Predictions of a model fitted to DFT:

triclinic intermetallic Mg2SnIr2Ru7 (P1) by ML-r²SCAN -> atomisation energy per atom including spin-orbit effects 5.2 eV per atom
Ti5MnSn3 (P63/mcm) by ML-r²SCAN -> atomisation energy per atom including spin-orbit effects 4.3 eV per atom